compound  symmetry  functional  mean acoustic wave velocity [km/s]
MnSb₄Te₇  P4̄2m  ML-r²SCAN+rVV10  1.93
BaIrO₆Sb  P312  ML-r2SCAN  2.71
lanthanum oxyselenide  P3̄m1  ML-r2SCAN  3.16
WNi3Ga2  P4/mmm  ML-r2SCAN  2.81
C₃GeS₃Te  P6₃/mmc  ML-r2SCAN  2.00
Ag₄NiPa  F4̄3m  ML-r2SCAN  2.03
Ge₂Mn₂Zr  I4/mmm  ML-r2SCAN  3.31
Ir15Mn  P-6m2  ML-r2SCAN  3.17
chalcopyrite silver aluminum ditelluride  -  ML-r2SCAN  2.00
C₂FIn₃  P3  ML-r2SCAN  2.44
BaGe₂P₂  P4₂mc  ML-r2SCAN  3.07
AlB₅HfV  P3m1  ML-r2SCAN  5.59
Li5Ag2  R-3m  ML-r2SCAN  2.01
TlSrYCl6  P-31c  ML-r²SCAN+rVV10  1.66
BaY2Rh9  R-3m  ML-r2SCAN  2.59
Bi₄Cs₄Eu₃  Immm  ML-r²SCAN+rVV10  1.35